Estimates, from a fitted model

# ML-estimated band gap [eV]; ML-estimated bulk modulus K [GPa]; ML-estimated enthalpy of formation ΔH_f [eV per atom]; ML-estimated Debye temperature [K]
hafnium zirconium selenide (Hf<sub>0.7938</sub>Zr<sub>0.0162</sub>Se<sub>2</sub>) [No. 164] = 0.97 37.8 -1.36 196
lithium tin lead sulfide (Li<sub>2</sub>SnPbS<sub>4</sub>) = 1.97 41.3 -0.90 243
Na<sub>4.7</sub>Ga<sub>0.3</sub>TeO<sub>6</sub> = 3.72 71 -1.83 456
NaLaP4O12 = 7.76 64 -2.79 437
CsCa2Nb3O7.2S2.8 = 2.39 74 -2.64 359
YN2 = 1.32 160 -1.10 512
LaAgGeSe<sub>4</sub> = 1.93 39.5 -1.02 200
NaAl<sub>0.44</sub>Te<sub>1.56</sub>O<sub>6</sub> = 3.10 106 -1.60 455
CsCdAuO2 = 2.53 41.6 -1.06 162
K<sub>3</sub>LiW<sub>1.9</sub>Mo<sub>0.1</sub>O<sub>8</sub> = 4.93 29.3 -2.33 247
Ba2CaSc2O6 = 4.94 110 -3.50 417
Na<sub>2</sub>Ge<sub>2</sub>HgS<sub>6</sub> = 2.69 26.0 -0.69 203
strontium lanthanum aluminum sulfide (SrLaAlS<sub>4</sub>) = 3.51 52 -2.11 288
Al0.84Ga0.16As = 2.23 74 -0.57 376
TlCu<sub>3</sub>GeSe<sub>4</sub> = 1.26 50 -0.30 208
cesium lithium antimonide (CsLi<sub>2</sub>Sb) = 1.40 16.5 -0.64 192